Machine-learning estimates, not calculations

The Cd_Si–Hᵢ pair in 4H-silicon carbide was studied in surrogate HSE06, where its E_bind (Cd_Si′ + Hᵢ• ⇌ (Cd_Si-Hᵢ)×, positive = bound) equals 1.64 eV. The Lu_Hf–Na_Hf pair in monoclinic hafnia (P2₁/c, #14) was studied in ML-predicted HSE06, where its E_bind (Lu_Hf′ + Na_Hf′ ⇌ (Lu_Hf-Na_Hf)′′, positive = bound) equals 0.16 eV. The Kᵢ–Naᵢ pair in tetragonal germania was studied in ML-predicted HSE06, where its E_bind (EF = Ev + Eg/2, positive = bound) equals -0.16 eV. Within surrogate HSE06, the Clᵢ–Kᵢ pair in gallium(III) arsenide is found to have an E_bind (EF = Ev + Eg/2, positive = bound) of 0.48 eV. The Ga_S–V_Mo pair in 2H-molybdenum disulphide was studied in ML-predicted HSE06, where its E_bind (neutral pair from neutral constituents, positive = bound) equals 2.97 eV. Ge on Al's site next to Sn on Al's site in theta-Al2O3 (C2/m) was studied in ML-HSE06, where its E_bind (neutral pair from neutral constituents, positive = bound) equals 1.32 eV. C on Hf's site next to W on Hf's site in HfZrO4 (Pc) (an ordered alloy) was studied in estimated HSE06, where its E_bind (C_Hf′′ + W_Hf′′ ⇌ (C_Hf-W_Hf)′′′′, positive = bound) equals 0.74 eV. Within ML-predicted HSE06, the O_Se–Crᵢ pair in 2H-tungsten diselenide (P6₃/mmc, #194) is found to have an E_bind (n-type limit, EF = Ec, positive = bound) of 0.18 eV. Interstitial C next to interstitial Li in alpha-quartz SiO2 (P3221) was studied in surrogate HSE06, where its E_bind (Cᵢ•• + Liᵢ• ⇌ (Cᵢ-Liᵢ)•••, positive = bound) equals -1.73 eV. The C_N–Naᵢ pair in cubic boron nitride was studied in estimated HSE06, where its E_bind (C_N× + Naᵢ• ⇌ (C_N-Naᵢ)•, positive = bound) equals 0.44 eV. Within surrogate HSE06, the Al_In–B_In pair in indium(III) phosphide is found to have an E_bind (p-type limit, EF = Ev, positive = bound) of -0.11 eV. Within ML-estimated HSE06, Ni on Ga's site next to Zr on Ga's site in wurtzite GaN (P63mc) is found to have an E_bind (p-type limit, EF = Ev, positive = bound) of -0.14 eV. Within ML-estimated HSE06, the F_S–Mo_W pair in 2H-tungsten disulphide is found to have an E_bind (F_S× + Mo_W× ⇌ (F_S-Mo_W)×, positive = bound) of 0.06 eV. Within ML-HSE06, the S_Ge–Oᵢ pair in germanium is found to have an E_bind (S_Ge× + Oᵢ× ⇌ (S_Ge-Oᵢ)×, positive = bound) of 0.62 eV. The N_O–Sn_Ga pair in beta-gallium(III) oxide was studied in estimated HSE06, where its E_bind (N_O• + Sn_Ga• ⇌ (N_O-Sn_Ga)••, positive = bound) equals -0.52 eV. Within ML-estimated HSE06, Cl on O's site next to Sn on Zr's site in monoclinic ZrO2 (P21/c) is found to have an E_bind (Cl_O• + Sn_Zr′′ ⇌ (Cl_O-Sn_Zr)′, positive = bound) of 0.87 eV. Within surrogate HSE06, Ag on Si's site next to N on Si's site in diamond cubic Si (Fd-3m) is found to have an E_bind (Ag_Si× + N_Si× ⇌ (Ag_Si-N_Si)×, positive = bound) of 1.88 eV. Within surrogate HSE06, P on In's site next to a vacancy of In in bixbyite In2O3 (Ia-3) is found to have an E_bind (neutral pair from neutral constituents, positive = bound) of 3.11 eV. Within estimated HSE06, the Ti_Al–Naᵢ pair in aluminum nitride is found to have an E_bind (Ti_Al× + Naᵢ• ⇌ (Ti_Al-Naᵢ)•, positive = bound) of 0.3 eV. Within surrogate HSE06, Ag on Si's site next to Bi on Si's site in zinc-blende SiGe (F-43m) (an ordered alloy) is found to have an E_bind (Ag_Si′′ + Bi_Si• ⇌ (Ag_Si-Bi_Si)′, positive = bound) of 0.54 eV. Within ML-HSE06, the C_O–Liᵢ pair in cubic yttria (Ia3̄, #206) is found to have an E_bind (C_O•• + Liᵢ• ⇌ (C_O-Liᵢ)•••, positive = bound) of -0.24 eV. The Ga_Zn–Nb_In pair in IGZO (P2/m, #10) (an ordered alloy) was studied in estimated HSE06, where its E_bind (p-type limit, EF = Ev, positive = bound) equals -0.56 eV.